Estimated by a model fitted to DFT

compound & functional & remark & work of separation [J/m²] \\
\hline
cubic trimolybdenum silicide (100)/ferroelectric orthorhombic hafnium oxide (100) junction & surrogate r2SCAN+rVV10 & this method failed a lab check: work of separation & 1.99 \\
interface between ruthenium (0001) and diamond-type carbon (001) & surrogate r2SCAN+rVV10 & this method failed its lab check & 3.98 \\
bcc vanadium (100)/D03 LaMg₃ (110) junction & surrogate r2SCAN+rVV10 & - & 2.55 \\
hexagonal palladium silicide (0001)/hexagonal SrPd₅ (0001) junction & surrogate r2SCAN+rVV10 & - & 3.83 \\
Pm-3m HoTl(110) on P63mc GaN(10-10) & surrogate r2SCAN+rVV10 & this method failed a lab check: work of separation & 2.42 \\
Pnma PdGe(011) on Immm K2PtS2(011) & surrogate r2SCAN+rVV10 & this method failed a lab check: work of separation & 0.82 \\
orthorhombic cobalt digermanide (110)/orthorhombic strontium pyrotantalate (010) junction & surrogate r2SCAN+rVV10 & this method failed a lab check: work of separation & 0.74 \\
tetragonal magnesium silicon arsenide (101)/tin selenide (010) (Cmcm) junction & surrogate r2SCAN+rVV10 & - & 0.52 \\
cubic zirconium carbide (100)/cubic carbon (110) junction & surrogate r2SCAN+rVV10 & this method failed a lab check: work of separation & 2.28 \\
trigonal aluminum phosphate (0001)/α-BiTaO₄ (010) junction & surrogate r2SCAN+rVV10 & - & 0.34 \\
Pb(001) on Ni2Si(100) (Co2Si structure) & surrogate r2SCAN+rVV10 & this method has passed no lab check, and failed one on pairs that react & 1.88 \\
orthorhombic BiTi₈O₇ (010)/bcc lithium (110) junction & surrogate r2SCAN+rVV10 & - & 1.73 \\
α-Th (100)/silica (100) (I4̄2d) junction & surrogate r2SCAN+rVV10 & this method failed a lab check: work of separation & 2.65 \\
CsCl-type SmRh (100)/hexagonal molybdenum mononitride (101̄0) junction & surrogate r2SCAN+rVV10 & - & 3.77 \\
interface between iridium (001) and zirconium silicate (101) & surrogate r2SCAN+rVV10 & this method failed a lab check: a work of adhesion's change between two substrates & 1.6 \\
NiAs-type rhodium monotelluride (101̄0)/monoclinic Pt₃Si (101̄) junction & surrogate r2SCAN+rVV10 & - & 1.85 \\